## Ti2Mg3HfAs2N4 (No. 1), temperature: 300
ML-r2SCAN+rVV10 results
mean lattice thermal conductivity with one isotope of each element at 300 K by the Boltzmann equation in r2SCAN: 7 W/(m K)

## GaAl6Sb7 (R3), at 300 K
ML-r2SCAN+rVV10 results
isotopically pure lattice thermal conductivity: 33 W/(m K)

## Mo10Gd3La2Rb5O40 (No. 2), calculated at 300 K
ML-r²SCAN results
isotopically pure lattice thermal conductivity: 0.8 W/(m K)

## K2Co(TiO3)2·4H2O (No. 14), calculated at 300 K
ML-r2SCAN+U+rVV10 results
isotopically pure lattice thermal conductivity: 1.8 W/(m K)

## CsSrInS3 (cesium strontium indium sulfide) (No. 63)
ML-r2SCAN+rVV10 results
mean lattice thermal conductivity with one isotope of each element at 300 K by the Boltzmann equation in r2SCAN: 1.3 W/(m K)

## AsIrSe (No. 166)
ML-r2SCAN+D4 results
mean lattice thermal conductivity with one isotope of each element at 300 K by the Boltzmann equation in r2SCAN: 31 W/(m K)

## SnCuLi3At4 (No. 121)
ML-r²SCAN results
mean lattice thermal conductivity with one isotope of each element at 300 K by the Boltzmann equation in r2SCAN: 0.7 W/(m K)

## strontium molybdate(VI) (No. 88)
ML-r²SCAN results
mean lattice thermal conductivity with one isotope of each element at 300 K by the Boltzmann equation in r2SCAN: 4 W/(m K)